Crystal, Symmetry, System, Functional, Remark, Result
Ba3NaP5, P1, "Gd_Ba center, growth conditions giving the lowest defect formation energy", ML-r2SCAN with HSE06 band edges, further charges may be stable, formation energy (EF = Eg/2) 0.6 eV
KNaCu6S4, C2/m, "Hf on Cu's site, in the growth that favours it most", ML-r2SCAN with HSE06 band edges, further charges may be stable, formation energy (EF = Eg/2) 3.4 eV
Ce2Ge3O9, P6_3/m, Sn_Ce center, "an ML model of the study of a defect (r2SCAN, against HSE06's band edges, with one trapped carrier's self-interaction removed)", further charges may be stable, ΔEf of the defect at midgap under optimal growth conditions for its formation 1.4 eV
NaAgSe, P4/nmm, "N_i center, growth conditions giving the lowest defect formation energy", ML-r2SCAN+rVV10 with HSE06 band edges, further charges may be stable, formation energy (EF = Eg/2) 4.5 eV
BiS2, C2/m, Zn on Bi's site, "an ML model of the study of a defect (r2SCAN+rVV10, against HSE06's band edges)", further charges may be stable, ΔEf of the defect at midgap under optimal growth conditions for its formation 0.9 eV
Ag3NbS4, P-43m, "Ba on Ag's site, in the growth that favours it most", ML-r2SCAN+rVV10 with HSE06 band edges, further charges may be stable, formation energy (EF = Eg/2) 2.3 eV
Ti3GeO8, I-42m, "Tb on Ti's site, in the growth that favours it most", ML-r2SCAN with HSE06 band edges, further charges may be stable, formation energy (EF = Eg/2) 1.5 eV
paracelsian-type SrGa2Si2O8, -, "Ga_Sr center, growth conditions giving the lowest defect formation energy", ML-r2SCAN with HSE06 band edges, further charges may be stable, formation energy (EF = Eg/2) 2.7 eV